| formula | symmetry | method | predicted E$_{gap}$ [eV] |
|---|---|---|---|
| SrY2Te3 | Immm | ML-HSE | 0.00 |
| Ca3 La3 S8 Y1 | P2 | ML-HSE | 0.00 |
| Ni6 O24 Pd3 Sb1 | R3 | ML-HSE | 0.10 |
| Ag1 Bi2 O8 Ru1 | Cmmm | ML-HSE | 0.00 |
| In31 La1 O48 | R$\bar{3}$ | ML-HSE | 2.60 |
| Ag2 Br6 Os1 | C2/c | ML-HSE | 1.20 |
| Ba2CaSb2 | Ibam | ML-HSE | 1.25 |
| K3Na3La2Ce4S12 | P3 | ML-HSEsol | 2.89 |